Surrogate-model predictions (not simulated directly):

We ran ML-r²SCAN+rVV10 on K2SnCaBr6 [R3, No. 146] and found that its hole effective mass along [001] is 3.6 m_e.
We ran ML-DFT-r2SCAN on RbCaAsO4 [P21/m] and found that its hole effective mass along [001] is 7.1 m_e.
We ran ML-DFT-r2SCAN on SrB2O4 [Pnma, No. 62] and found that its hole effective mass along [001] is 6.3 m_e.
We ran ML-DFT-r2SCAN on Sr4PbO5 [I4, No. 79] and found that its hole effective mass along [001] is 1.22 m_e.
When Hf3O5 [Cmce] is calculated with ML-DFT-r2SCAN, the hole effective mass along [001] is 1.18 m_e.
We ran ML-DFT-r2SCAN on Li2CeAlH8 [P-3m1, No. 164] and found that its hole effective mass along [001] is 10.0 m_e.
We ran ML-r²SCAN+U on SrHoTi(AsO4)3 [R3, No. 146] and found that its hole effective mass along [001] is 10.0 m_e.
When KNaPdF6 [P312, No. 149] is calculated with ML-DFT-r2SCAN, the hole effective mass along [001] is 18.3 m_e.
We ran ML-DFT-r2SCAN on LiCa3RuO6 [R-3c, No. 167] and found that its hole effective mass along [001] is 7.2 m_e.
When Mg3Zn2SSe4 [Imm2, No. 44] is calculated with ML-r²SCAN+rVV10, the hole effective mass along [001] is 1.91 m_e.
When InGaSe3 [P6_1, No. 169] is calculated with ML-DFT-r2SCAN, the hole effective mass along [001] is 1.64 m_e.
When Mn2TmSbO6 [R-3, No. 148] is calculated with ML-DFT-r2SCAN, the hole effective mass along [001] is 5.0 m_e.